# Neural-network predictions for materials that may not exist (not calculations)

formula  space group  case  method  remark  result
monoclinic FKS2Zr  P21/m  -  ML-r²SCAN+rVV10  -  shear modulus 18.1 GPa
a-Ge14Sb10Se6Si15Te55  -  -  ML-r²SCAN+D3  a learned potential made the glass  formation energy 0.00 eV/atom
tetragonal Cu2LiPS4  I-42m  -  ML-r2SCAN meta-GGA  -  bulk modulus 67 GPa
ScB2/CdTe(001) interface  -  -  ML-r2SCAN meta-GGA  -  interface energy 0.94 J/m²
trigonal AlIn2P3  P3m1  -  ML-r2SCAN meta-GGA  -  predicted band gap 1.59 eV
hexagonal chromium monosulfide  P-6m2  (10-11)-oriented surface  ML-r2SCAN meta-GGA  -  surface energy 0.64 J/m2
KMnHP3O10  C2/c  -  ML-r²SCAN+U  without LO-TO splitting  top optical phonon 1579 cm-1
P-1 Bi4O7(010) on P63/m LaBr3(11-20)  -  -  ML-r²SCAN+rVV10  this method failed a lab check  work of separation 0.20 J/m²
orthorhombic Al3Te5  Pnnm  neutral tellurium vacancy (V_{Te}), tellurium chemical potential at its upper limit  ML-r2SCAN meta-GGA  -  defect formation energy 1.56 eV
orthorhombic Ba2MgP2  Ibam  (121)-oriented surface  ML-r²SCAN+rVV10  -  ionization energy 2.71 eV
O dissolved in Ag at 900 K  -  -  ML-r2SCAN meta-GGA  -  free energy of segregation to grain boundaries -0.32 eV
FrK2Al(PO4)2  P-3m1  -  ML-r2SCAN meta-GGA  -  hole mass 3.7 m_e